Surrogate-model predictions for materials that may not exist (not first-principles results)

AgIrO2 (space group P21/m) / ML-DFT-r2SCAN / electron band mass 0.53 m0
NiMnTaO6 (space group P42nm) / ML-r2SCAN+U / E_f -2.10 eV/atom
Mg8Sn (space group I4/mmm) / ML-DFT-r2SCAN / predicted band-gap energy 0.00 eV
RbC4O3N2H4Cl (space group P2_1/c) / ML-DFT-r2SCAN / G-modulus 7.1 GPa
fcc copper, dilute Si solute / ML-DFT-r2SCAN / enthalpy of solution from the pure element -0.22 eV
Ta2Nb2Cd2Ag12TeSe17 (space group F-43m) / ML-DFT-r2SCAN (remark: without LO-TO splitting) / ω_max(Γ) 285 1/cm
CoAl2Se4 (space group R-3m) / ML-r2SCAN+rVV10 (remark: without LO-TO splitting) / ω_max(Γ) 453 1/cm
Na3MnRh3S8(110) surface (space group Pbcn), from the bulk band edges / ML-DFT-HSE06 / ionisation energy 5.32 eV